Q: What does an ML model of a learned potential give for amorphous Sb59Al41 oxynitride with 39% N?
A: The mass density (ρ) is 4.61 g/cm3.

Task: estimate the ML model of a learned potential result for amorphous Ge–Si–Sb–Te–Se (34 at.% Ge, 17 at.% Si, 6 at.% Sb, 16 at.% Te and 27 at.% Se).
Answer: mass density (ρ) 4.45 g/cm3

Task: estimate the ML model of a learned potential result for amorphous Si<sub>0.6</sub>La<sub>0.33</sub>Sr<sub>0.07</sub>O<sub>x</sub>.
Answer: mass density (ρ) 3.91 g/cm3

Q: What does an ML model of a learned potential give for amorphous Al44Si40Sc16 oxynitride with 40% N?
A: The mass density (ρ) is 3.02 g/cm3.

Task: estimate the ML model of a learned potential result for amorphous SiAlO<sub>x</sub> (Si:Al = 80:20).
Answer: mass density (ρ) 2.25 g/cm3

Task: estimate the ML model of a learned potential result for amorphous Al-Ge-La-O-N (cation ratio Al:Ge:La = 64:29:7, N/(N+O) = 0.37).
Answer: mass density (ρ) 3.72 g/cm3

Q: What does an ML model of a learned potential give for amorphous Si<sub>0.58</sub>Mg<sub>0.3</sub>Sr<sub>0.12</sub>O<sub>x</sub>?
A: The mass density (ρ) is 2.77 g/cm3.

Q: What does an ML model of a learned potential give for amorphous Ge47Te53?
A: The mass density (ρ) is 5.46 g/cm3.

Q: What does an ML model of a learned potential give for amorphous Ge22Sb9S69?
A: The mass density (ρ) is 2.73 g/cm3.

Q: What does an ML model of a learned potential give for amorphous Ga–Ge–Se (18 at.% Ga, 10 at.% Ge and 72 at.% Se)?
A: The mass density (ρ) is 4.30 g/cm3.

Task: estimate the ML model of a learned potential result for amorphous Ge–Se (33 at.% Ge and 67 at.% Se).
Answer: mass density (ρ) 3.93 g/cm3

Q: What does an ML model of a learned potential give for amorphous Sb58Sr42 oxide?
A: The mass density (ρ) is 4.49 g/cm3.

Q: What does an ML model of a learned potential give for amorphous As–Te (36 at.% As and 64 at.% Te)?
A: The mass density (ρ) is 5.50 g/cm3.

Q: What does an ML model of a learned potential give for amorphous As45Se55?
A: The mass density (ρ) is 4.25 g/cm3.

Task: estimate the ML model of a learned potential result for amorphous Ga–As–Te (9 at.% Ga, 15 at.% As and 76 at.% Te).
Answer: mass density (ρ) 5.54 g/cm3

Task: estimate the ML model of a learned potential result for amorphous Si<sub>0.64</sub>La<sub>0.31</sub>Ta<sub>0.05</sub>O<sub>x</sub>.
Answer: mass density (ρ) 3.87 g/cm3

Task: estimate the ML model of a learned potential result for amorphous Y-Si-O-N (cation ratio Y:Si = 62:38, N/(N+O) = 0.11).
Answer: mass density (ρ) 4.32 g/cm3

Task: estimate the ML model of a learned potential result for amorphous Al-Si-O-N (cation ratio Al:Si = 55:45, N/(N+O) = 0.39).
Answer: mass density (ρ) 2.85 g/cm3

Task: estimate the ML model of a learned potential result for amorphous Si-Y-Sc-O-N (cation ratio Si:Y:Sc = 68:22:10, N/(N+O) = 0.05).
Answer: mass density (ρ) 3.07 g/cm3

Q: What does an ML model of a learned potential give for amorphous Si-Sr-O-N (cation ratio Si:Sr = 85:15, N/(N+O) = 0.14)?
A: The mass density (ρ) is 2.72 g/cm3.

Q: What does an ML model of a learned potential give for amorphous Ga–Ge–As–Se (24 at.% Ga, 25 at.% Ge, 19 at.% As and 32 at.% Se)?
A: The mass density (ρ) is 4.77 g/cm3.

Q: What does an ML model of a learned potential give for amorphous Si<sub>0.37</sub>Mg<sub>0.34</sub>Y<sub>0.2</sub>La<sub>0.09</sub>O<sub>x</sub>?
A: The mass density (ρ) is 3.72 g/cm3.

Task: estimate the ML model of a learned potential result for amorphous Ge–Si–As–S (4 at.% Ge, 6 at.% Si, 7 at.% As and 83 at.% S).
Answer: mass density (ρ) 2.11 g/cm3

Q: What does an ML model of a learned potential give for amorphous Si-Y-O-N (cation ratio Si:Y = 68:32, N/(N+O) = 0.4)?
A: The mass density (ρ) is 3.62 g/cm3.